Estimates for ideal, clean interfaces

P4/mbm Mo3B2(201) on Fm-3m ZrO2(110) by ML-r2SCAN+rVV10 (remark: this method failed a lab check: work of separation) => work of separation 2.1 J/m²